Values estimated by a neural network for known or invented materials (not first-principles results)

ML-r²SCAN+rVV10 predicts that a hexagonal BN(0001)/hexagonal TaB2(10-11) junction (remark: this method failed a lab check) has a W_sep of 0.48 J/m^2. ML-r²SCAN+rVV10 gives a fcc Pt(110)/cubic YPd3(110) junction, lattice match 3 (remark: this method failed a lab check) a W_sep of 4.52 J/m^2. ML-r²SCAN+rVV10 gives a bcc Cr(100)/fcc Cu(111) junction (remark: this method failed a lab check) a W_sep of 2.87 J/m^2. ML-r²SCAN+rVV10 gives a tetragonal InGaSb2(100) [zincblende (110)]/tetragonal TeO2(101) junction (remark: this method failed a lab check) a W_sep of 0.48 J/m^2. ML-r²SCAN+rVV10 gives a tetragonal Pt3Ge(211)/orthorhombic antiperovskite Sr3SiO(100) junction (remark: this method failed a lab check) a W_sep of 2.47 J/m^2. ML-r²SCAN+rVV10 predicts that an orthorhombic PdSe2(001)/rhombohedral B6P(10-11) junction, lattice match 3 (remark: this method failed a lab check) has a W_sep of 1.58 J/m^2. ML-r²SCAN+rVV10 gives a tetragonal SnO2(101)/hexagonal BN(0001) junction (remark: this method failed a lab check) a W_sep of 0.38 J/m^2. ML-r²SCAN+rVV10 gives a β-Mo2N(001)/rhombohedral RhF3(01-12) junction (remark: this method failed a lab check) a W_sep of 2.66 J/m^2. ML-r²SCAN+rVV10 gives P42/nmc HfO2(001) on F-43m LiAlGe(110) (remark: this method failed a lab check) a W_sep of 1.15 J/m^2. ML-r²SCAN+rVV10 gives a TiSi2(010) [Fddd]/C15 YRh2(110) junction (remark: this method failed a lab check) a W_sep of 4.02 J/m^2. ML-r²SCAN+rVV10 predicts that a hexagonal Co(0001)/perovskite YScO3(001) junction (remark: this method failed a lab check) has a W_sep of 1.73 J/m^2. ML-r²SCAN+rVV10 predicts that Fm-3m AcH2(111) on F-43m GaN(110) (remark: this method failed a lab check) has a W_sep of 1.86 J/m^2. ML-r²SCAN+rVV10 predicts that a cubic NaBr(100)/cubic BeS(110) junction (remark: this method failed a lab check) has a W_sep of 0.16 J/m^2. ML-r²SCAN+rVV10 predicts that a hexagonal NbN(10-10)/rhombohedral Al4C3(0001) junction (remark: this method failed a lab check) has a W_sep of 1.31 J/m^2. ML-r²SCAN+rVV10 predicts that a triclinic Ca2V2O7(101)/NaTl-type LiGa(111) junction (remark: this method failed a lab check) has a W_sep of 1.07 J/m^2. ML-r²SCAN+rVV10 gives Pnnm InS(010) on Fm-3m GeTe(100), fit 2 (remark: this method failed a lab check) a W_sep of 0.57 J/m^2. ML-r²SCAN+rVV10 gives a rhombohedral NdAlO3(10-11)/cubic Si(100) junction, lattice match 2 (remark: this method failed a lab check) a W_sep of 1.61 J/m^2. ML-r²SCAN+rVV10 predicts that a monoclinic SrBi2O4(100)/tetragonal CuGaS2(101) junction (remark: this method failed a lab check) has a W_sep of 0.43 J/m^2. ML-r²SCAN+rVV10 gives an orthorhombic TaNi3(001)/orthorhombic VB(010) junction (remark: this method failed a lab check) a W_sep of 5.14 J/m^2. ML-r²SCAN+rVV10 gives R-3c RhF3(0001) on Fd-3m C(111) (remark: this method failed a lab check) a W_sep of 2.80 J/m^2. ML-r²SCAN+rVV10 gives a TaN(10-10) [P-62m]/MAX-phase V2GaC(0001) junction (remark: this method failed a lab check) a W_sep of 4.96 J/m^2. ML-r²SCAN+rVV10 gives P-6m2 MoC(10-11) on P63/mcm Mn5Ge3(10-10), fit 2 (remark: this method failed a lab check) a W_sep of 3.24 J/m^2. ML-r²SCAN+rVV10 predicts that a tetragonal W2B(211)/orthorhombic LaYO3(100) junction (remark: this method failed a lab check) has a W_sep of 2.09 J/m^2. ML-r²SCAN+rVV10 gives a cubic TiN(100)/orthorhombic LaYO3(100) junction (remark: this method failed a lab check) a W_sep of 1.30 J/m^2.